Formula, Theory, Remark, Result
In₀.₇₅Al₀.₂₅As₀.₈₁₂₅P₀.₁₈₇₅–AlSb heterointerface grown on InP(001), ML-HSE06 with spin–orbit coupling, this method failed a lab check, conduction band lineup (AlSb measured from In₀.₇₅Al₀.₂₅As₀.₈₁₂₅P₀.₁₈₇₅) 0.63 eV
InₓAl₁₋ₓAs (x = 0.5625)–InₓAl₁₋ₓAs (x = 0.75) heterointerface grown on In₀.₁₂₅Al₀.₈₇₅As(001), ML-HSE06 with spin–orbit coupling, this method failed a lab check, conduction band lineup (In₀.₇₅Al₀.₂₅As measured from In₀.₅₆₂₅Al₀.₄₃₇₅As) -0.27 eV
Hg0.375Mg0.625Te/In0.5Al0.5Sb on Hg0.3125Mg0.6875Te(001), ML-HSE06 with spin–orbit coupling, this method failed a lab check, conduction band lineup (In₀.₅Al₀.₅Sb measured from Hg₀.₃₇₅Mg₀.₆₂₅Te) 0.14 eV
InₓGa₁₋ₓP (x = 0.3125)–InP heterointerface grown on InP(001), ML-HSE06 with spin–orbit coupling, this method failed a lab check, conduction band lineup (InP measured from In₀.₃₁₂₅Ga₀.₆₈₇₅P) -0.19 eV
In₀.₁₈₇₅Al₀.₆₂₅Ga₀.₁₈₇₅As–Al₀.₂₅Ga₀.₇₅As₀.₅P₀.₅ heterointerface grown on Ge(110), ML-HSE06 with spin–orbit coupling, this method failed a lab check, conduction band lineup (Al₀.₂₅Ga₀.₇₅As₀.₅P₀.₅ measured from In₀.₁₈₇₅Al₀.₆₂₅Ga₀.₁₈₇₅As) 0.08 eV
Si0.125Ge0.875/Si0.0625Ge0.84375Sn0.09375 on Si0.4375Ge0.5625(110), ML-HSE06 with spin–orbit coupling, this method failed a lab check, conduction band lineup (Si₀.₀₆₂₅Ge₀.₈₄₃₇₅Sn₀.₀₉₃₇₅ measured from Si₀.₁₂₅Ge₀.₈₇₅) -0.19 eV
AlAs₁₋ₓSbₓ (x = 0.5625)–GaAs₁₋ₓPₓ (x = 0.1875) heterointerface grown on GaSb(001), ML-HSE06 with spin–orbit coupling, this method failed a lab check, conduction band lineup (GaAs₀.₈₁₂₅P₀.₁₈₇₅ measured from AlAs₀.₄₃₇₅Sb₀.₅₆₂₅) -0.80 eV
AlₓGa₁₋ₓAs (x = 0.25)–HgₓZn₁₋ₓSe (x = 0.125) heterointerface grown on ZnS₀.₅Te₀.₅(001), ML-HSE06 with spin–orbit coupling, this method failed a lab check, conduction band lineup (Hg₀.₁₂₅Zn₀.₈₇₅Se measured from Al₀.₂₅Ga₀.₇₅As) -0.27 eV
Si₁₋ₓGeₓ (x = 0.78125)–Si₁₋ₓGeₓ (x = 0.59375) heterointerface grown on Si₀.₅Ge₀.₅(110), ML-HSE06 with spin–orbit coupling, this method failed a lab check, conduction band lineup (Si₀.₄₀₆₂₅Ge₀.₅₉₃₇₅ measured from Si₀.₂₁₈₇₅Ge₀.₇₈₁₂₅) -0.05 eV
Si₁₋ₓGeₓ (x = 0.90625)–Si heterointerface grown on GaAs(001), ML-HSE06 with spin–orbit coupling, this method failed a lab check, conduction band lineup (Si measured from Si₀.₀₉₃₇₅Ge₀.₉₀₆₂₅) -0.72 eV
MgS₁₋ₓSeₓ (x = 0.5625)–GaSb heterointerface grown on Al₀.₈₇₅Ga₀.₁₂₅Sb(110), ML-HSE06 with spin–orbit coupling, this method failed a lab check, conduction band lineup (GaSb measured from MgS₀.₄₃₇₅Se₀.₅₆₂₅) -0.09 eV
GaP–AlₓGa₁₋ₓSb (x = 0.25) heterointerface grown on GaSb(001), ML-HSE06 with spin–orbit coupling, this method failed a lab check, conduction band lineup (Al₀.₂₅Ga₀.₇₅Sb measured from GaP) 0.84 eV